Throughout this document, values are a machine-learned model's estimates of what the named functional would produce, not calculations or measurements. Some random noise has been added.

For a vacancy with three S and one C on neighbouring lattice sites in silicon (remark: all defects neutral), the cumulative binding energy expected from ML-predicted HSE06 is about 8.8 eV.
Within the ML-predicted HSE06 approximation, the association energy (> 0 is attractive) for neutral defects for a nearest-neighbor Ag_i–Mn_i pair in diamond cubic Si (Fd-3m) takes the value 0.3 eV.
Here the binding energy (positive if they attract) (between neutral defects) for a Si vacancy neighboring Sr at the Ge position (V_{Si}–Sr_{Ge}) in zinc blende SiGe (F-43m, an ordered alloy) is given by ML-predicted HSE06 as about 3.2 eV.
For the complex formed when an interstitial manganese atom joins the dopant-decorated vacancy Be4V in Ge (germanium) (remark: all defects neutral), we find the ML-predicted HSE06 binding energy of the added interstitial to be 2.09 eV.
Based on ML-predicted HSE06, the binding energy (positive if they attract) (between neutral defects) for a pair made of palladium at a substitutional site and vanadium at a substitutional site in Si is estimated at 1.9 eV.
At the ML-predicted HSE06 level, the pair binding energy (isolated defects minus complex) for neutral defects for a H dopant on a Si site paired with a Ni dopant on a Si site in zinc blende SiGe (ordered alloy) is about 0.6 eV.
The ML-predicted HSE06 prediction for the incremental binding energy (separate cluster and interstitial minus the combined complex, all neutral) of a vacancy with three Al on neighbouring lattice sites in diamond-cubic Ge after capturing a single sodium interstitial is 1.04 eV.
The interstitial trapping energy (energy before capture minus energy after, neutral charge states throughout) for the boron interstitial held at a vacancy whose nearest neighbours include three S in diamond-cubic germanium, according to ML-predicted HSE06, is about 2.4 eV.
